ML-r2SCAN meta-GGA gives a-SiO2/a-HfO2 (oxide layer: 50% Al + 50% Ti, 10.9×10¹⁴ cations/cm²) (remark: a learned potential made the glass; this method failed a lab check; the HfO2 is largely crystalline) a threshold-voltage change (ΔV_TH) of 0.081 V. ML-r2SCAN meta-GGA gives a (102)-oriented surface of tetragonal Nb3ZnH (space group P4_2/mmc, #131) a surface energy of 2.14 J m⁻². ML-r2SCAN+rVV10 gives TiS3 monolayer contacted by ZrC (100) an ideal work of separation (unrelaxed) of 0.69 J m⁻². ML-r2SCAN+rVV10 gives Cs2RuCl6 (space group Fm-3m) an electron effective mass m* of 10.0 mₑ.